Machine-learning estimates, not calculations

crystal & symmetry & case & method & remark & result \\
\hline
baddeleyite-type hafnium(IV) oxide & - & complex formed by an yttrium-for-hafnium substitution and a vanadium interstitial defect & ML-estimated HSE06 hybrid DFT & shallow levels aren't counted & charge-state transition level (+/0) referenced to the VBM 3.51 eV \\
bulk 2H-WS2 & - & Pd atom at an interstitial site with charge +2 & ML-predicted HSE06 & - & migration barrier 0.95 eV \\
α-Al2O3 & - & Fe on Al's site next to interstitial H & surrogate HSE06 & - & energy lowering upon pairing, Fe_Al(-1) + H_i(-1) → Fe_Al–H_i(-2) 0.37 eV \\
HfZrO4 & Pc & complex of substitutional Si on the O sublattice and a Cu atom at an interstitial site, an ordered alloy & ML-HSE06 & - & pair binding energy (Si_O(-2) + Cu_i(+1) → Si_O–Cu_i(-1)) 1.39 eV \\
bulk hexagonal BN & - & substitutional F on the N sublattice beside B in place of one N atom & ML-estimated HSE06 & - & binding energy (positive if they attract) (Fermi level at the conduction band's bottom) 0.9 eV \\
rhombohedral LaAlO3 & - & Br occupying one O site with the P_O substitutional defect as its nearest neighbour & estimated HSE06 & - & neutral-state association energy 3.43 eV \\
hafnon (HfSiO4) & - & Cd substituting for Si paired with a K atom occupying a Hf site & surrogate HSE06 & - & association energy for Cd_Si(0) + K_Hf(0) → Cd_Si–K_Hf(0) 1.27 eV \\
Si & Fd-3m & 0 state of As_i, diamond-cubic & ML-r2SCAN & - & migration barrier 0.26 eV \\
wurtzite AlN & - & Cl interstitial beside Na at an Al site & ML-predicted HSE06 & shallow levels aren't counted & thermodynamic charge transition level (+1/0) from the valence band 0.81 eV \\
Si2N2O & Cmc21 & As on O's site next to Sc on Si's site & estimated HSE06 & shallow levels aren't counted & transition level above valence band (+1/0) 1.78 eV \\
zinc-blende SiC & - & N_C substitutional defect as a nearest neighbour of the Li interstitial & surrogate HSE06 & - & complex binding energy for total charge +2 -0.56 eV \\
α-quartz SiO2 & - & Li on Si's site next to Y on Si's site & ML-predicted HSE06 & - & binding energy (attraction positive) for Li_Si(0) + Y_Si(0) → Li_Si–Y_Si(0) 3.28 eV \\
β-Ga2O3 & - & Sb_Ga substitutional defect directly beside interstitial F & surrogate HSE06 & shallow levels aren't counted & transition level below conduction band (+2/+1) 3.83 eV \\
ZrO2 & P42/nmc & B_Zr-V_Zr pair in the -5 charge state, tetragonal & ML-HSE06 & - & hopping barrier for long-range diffusion 2.65 eV \\
tetragonal SrTiO3 & I4/mcm & Be on the Sr sublattice directly beside Mg at a site normally held by Ti & estimated HSE06 & shallow levels aren't counted & ε(0/-2) referenced to the valence band edge 0.9 eV \\
wurtzite GaN & - & nearest-neighbor pair of tantalum at a gallium site and beryllium at a gallium site & surrogate HSE06 & - & binding energy in the neutral charge state 3.23 eV \\
2H-MoS2 & P63/mmc & N on S's site next to Sn on Mo's site & ML-HSE06 & shallow levels aren't counted & transition level above valence band (-1/-2) 0.95 eV \\
zinc-blende AlAs & - & Ge_i with charge -2 & surrogate HSE06 & - & migration enthalpy 1.22 eV \\
InGaZnO4 & P2/m & complex of Hf substituting for Ga and the Hf-on-Ga substitution at nearest-neighbour separation, an ordered alloy & ML-predicted HSE06 & - & binding energy of the neutral pair -0.07 eV \\
germanium & - & W_Ge + V_Ge complex with charge -2 & estimated r2SCAN & - & migration barrier 1.59 eV \\
GaAs & - & Zr interstitial in the 0 charge state, zinc-blende & estimated r2SCAN & - & diffusion barrier 1.62 eV \\
zinc-blende GaSb & F-43m & C_Sb-Mo_Ga pair & surrogate HSE06 & shallow levels aren't counted & location of ε(0/-1) above the valence band edge 0.56 eV \\
rutile GeO2 & P42/mnm & silicon atom occupying an oxygen site paired with a Cr_i interstitial & ML-predicted HSE06 & - & complex binding energy for total charge 0 1.74 eV \\
MgO & Fm-3m & Ni on Mg's site next to interstitial Cr & ML-HSE06 & shallow levels aren't counted & +3/+2 thermodynamic level (from VBM) 1.64 eV \\
β-Si3N4 & - & carbon in place of one nitrogen atom paired with a lithium atom occupying a silicon site & ML-estimated HSE06 & - & binding energy (positive if they attract) (C_N(+1) + Li_Si(-1) → C_N–Li_Si(0)) 2.72 eV \\
bixbyite In2O3 & - & Ca_In-Sn_In complex & surrogate HSE06 & shallow levels aren't counted & transition level above valence band (+1/0) 0.36 eV \\
zinc-blende InP & - & complex of S at a site normally held by P and W substituting for In at nearest-neighbour separation & ML-estimated HSE06 & - & binding energy for E_F pinned at the valence band's top -1.13 eV \\
zinc-blende GaP & F-43m & N substituting for P paired with C on the Ga sublattice at nearest-neighbour distance & ML-estimated HSE06 & shallow levels aren't counted & energy of the 0/-1 transition below the conduction band bottom 0.8 eV \\